We used a machine-learned model to estimate what the named method would give for every value below; these are not calculations or measurements. Some random noise has been added.

We consider RuAl(110)/NiGe(011) (MnP structure) with 1.3e15 atoms/cm² of B between film and substrate (remark: not checked against measurements), for which the surrogate r2SCAN relaxed work of separation is 2.7 J/m2.
We consider a layer of Ag(001) on a substrate of Nb2O5(111) (B-type pentoxide structure) with a sheet density of 3.0e14 O atoms per cm² sandwiched between them (remark: this method failed a lab check: a work of adhesion's change between two substrates), for which the surrogate r2SCAN+rVV10 work of separation (relaxed separated slabs minus the joined interface, per unit area, with the impurity on its preferred side) is about 1.3 J/m2.
Going by surrogate r2SCAN, the separation energy per unit area (after relaxation, impurity kept on the side that minimizes the energy) for In(101) bonded to caesium chloride-type RuSi(110) with Cr at 6.5 atoms per nm² in between (remark: not checked against measurements) should be 2.42 J/m2.
The surrogate r2SCAN+rVV10 functional places the work of separation for the Co(0001)-on-Sn-ended orthorhombic perovskite-type SrSnO3(010) interface carrying 13.3 Mn atoms per square nanometre (remark: this method failed a lab check: a work of adhesion's change between two substrates) at 2.7 J/m².
As for Pt(001) on SrF2(111) (fluorite structure) with 7.8e14 Cr atoms per square centimetre between them (remark: not checked against measurements), the relaxed work of separation (impurity left on the energetically preferred surface) with surrogate r2SCAN comes out at 0.9 J/m².
Entry for the interface between Mo(110) and CrB-type NbB(111) containing H at a coverage of 0.60 ML (remark: this method has passed no lab check, and failed one on pairs that react): surrogate r2SCAN+rVV10 impurity-modified work of separation = 3.6 J/m².
Result for the Au(111)-on-VSi2(0001) (C40 structure) interface carrying Si at 1.00 monolayer coverage (remark: not checked against measurements), surrogate r2SCAN level, relaxed work of separation (impurity left on the energetically preferred surface): about 1.7 J/m².
The surrogate r2SCAN+rVV10 number for the work of separation after relaxation of the Mo(110)/berlinite-type AlPO4(10-12) junction incorporating 5.9 atoms of Mn per square nanometre (remark: this method failed a lab check: a work of adhesion's change between two substrates) is 1.4 J/m².
Note that the surrogate r2SCAN film-substrate work of separation (including relaxation, with the impurity remaining on the surface where it is more stable) for an overlayer of Mg(0001) on Mo2C(111) (ζ-Fe2N structure) with N at 4.1 atoms per nm² at the buried interface (remark: not checked against measurements) is about 2.37 J/m².
